ML-r²SCAN+rVV10 gives orthorhombic Ta5B6(111) on a hexagonal Li3As(10-10) substrate, lattice match 3 (remark: this method failed a lab check) a work of separation of 1.5 J/m².
ML-r²SCAN+rVV10 gives Im-3m Nb(100) on Pm-3m RuAl(110) (remark: this method failed a lab check) a work of separation of 4.4 J/m².
ML-r²SCAN+rVV10 gives fcc Ag(111) on a tetragonal AgYTe2(001) substrate (remark: this method failed a lab check) a work of separation of 0.9 J/m².
ML-r²SCAN+rVV10 gives P63/mmc YCuO2(11-22) on I-4 ZnIn2Te4(100) (remark: this method failed a lab check) a work of separation of 0.8 J/m².
ML-r²SCAN+rVV10 predicts that antiperovskite Ti3AlN(100) on a tetragonal AgYTe2(100) substrate (remark: this method failed a lab check) has a work of separation of 1.4 J/m².
ML-r²SCAN+rVV10 gives orthorhombic GeSe(100) on an orthorhombic CaTi2O4(010) substrate, lattice match 4 (remark: this method failed a lab check) a work of separation of 1.2 J/m².
ML-r²SCAN+rVV10 predicts that cubic TiPtSn(110) on a trigonal SrZn2P2(0001) substrate, lattice match 2 (remark: this method failed a lab check) has a work of separation of 1.7 J/m².
ML-r²SCAN+rVV10 gives cubic CaS(100) on a cubic CdS(100) substrate, lattice match 2 (remark: this method failed a lab check) a work of separation of 0.8 J/m².
ML-r²SCAN+rVV10 gives Pnma Cr3C2(001) on I4/m Nb5Te4(110) (remark: this method failed a lab check) a work of separation of 2.0 J/m².
ML-r²SCAN+rVV10 predicts that tetragonal Ba2OTe(001) on a tetragonal ZrO2(001) substrate (remark: this method failed a lab check) has a work of separation of 0.5 J/m².
ML-r²SCAN+rVV10 predicts that Td-WTe2(001) on an emplectite BiCuS2(001) substrate (remark: this method failed a lab check) has a work of separation of 0.3 J/m².
ML-r²SCAN+rVV10 gives P63/mmc K3P(10-10) on P3121 Te(10-10) (remark: this method failed a lab check) a work of separation of 0.8 J/m².
ML-r²SCAN+rVV10 predicts that Pm-3m LuPd(100) on Pn-3m Cu2O(110) (remark: this method failed a lab check) has a work of separation of 4.3 J/m².
ML-r²SCAN+rVV10 predicts that I41/a SrAu2O4(110) on Pm-3m PbTiO3(110) (remark: this method failed a lab check) has a work of separation of 1.9 J/m².
ML-r²SCAN+rVV10 predicts that trigonal SrZn2As2(10-11) on a hexagonal LiO(11-20) substrate (remark: this method failed a lab check) has a work of separation of 0.9 J/m².
ML-r²SCAN+rVV10 predicts that α-GaGeTe(0001) on a cubic AlP(111)B substrate, lattice match 3 (remark: this method failed a lab check) has a work of separation of 0.4 J/m².
ML-r²SCAN+rVV10 gives TaN(10-10) (P-62m) on a palmierite-type Ba3V2O8(01-15) substrate (remark: this method failed a lab check) a work of separation of 2.2 J/m².
ML-r²SCAN+rVV10 predicts that rhombohedral Al2O3(01-12) on a MAX-phase V2GaC(0001) substrate (remark: this method failed a lab check) has a work of separation of 2.5 J/m².
ML-r²SCAN+rVV10 predicts that F-43m ZnTe(110) on P-3m1 La2O3(0001) (remark: this method failed a lab check) has a work of separation of 0.5 J/m².
ML-r²SCAN+rVV10 gives tetragonal HgCdTe2(100) [zincblende (110)] on a rhombohedral InF3(01-12) substrate (remark: this method failed a lab check) a work of separation of 0.6 J/m².
ML-r²SCAN+rVV10 predicts that monoclinic NbSb2(001) on a cubic CdTe(110) substrate (remark: this method failed a lab check) has a work of separation of 1.3 J/m².
ML-r²SCAN+rVV10 predicts that tetragonal PrSF(001) on a cubic Gd2O3(110) substrate (remark: this method failed a lab check) has a work of separation of 0.9 J/m².
ML-r²SCAN+rVV10 predicts that tetragonal Ba2CaWO6(112) on a tetragonal Ga2Te5(100) substrate (remark: this method failed a lab check) has a work of separation of 0.6 J/m².
ML-r²SCAN+rVV10 gives tetragonal PdHg(101) on an orthorhombic MoO3(100) substrate (remark: this method failed a lab check) a work of separation of 0.6 J/m².
ML-r²SCAN+rVV10 gives Fm-3m Ir(110) on Pnma BaCu2Te2(001) (remark: this method failed a lab check) a work of separation of 2.8 J/m².
ML-r²SCAN+rVV10 predicts that cubic YP(100) on a cubic SiC2N4(110) substrate (remark: this method failed a lab check) has a work of separation of 0.4 J/m².
ML-r²SCAN+rVV10 predicts that half-Heusler ZrCoBi(110) on a cubic CdS(100) substrate (remark: this method failed a lab check) has a work of separation of 1.7 J/m².
ML-r²SCAN+rVV10 predicts that orthorhombic Ca2SnO4(010) on a rhombohedral Ga2O3(10-11) substrate (remark: this method failed a lab check) has a work of separation of 2.1 J/m².
ML-r²SCAN+rVV10 gives I-42d AgInSe2(103) on R-3m PtCoO2(01-12) (remark: this method failed a lab check) a work of separation of 1.0 J/m².
ML-r²SCAN+rVV10 gives Pm-3m FeNi3(110) on Fd-3m Si(100) (remark: this method failed a lab check) a work of separation of 3.9 J/m².
ML-r²SCAN+rVV10 gives cubic TmMg(100) on a fcc Cu(111) substrate, lattice match 2 (remark: this method failed a lab check) a work of separation of 2.9 J/m².
ML-r²SCAN+rVV10 gives I41/amd WB(001) on Pnma GeS(100) (remark: this method failed a lab check) a work of separation of 1.2 J/m².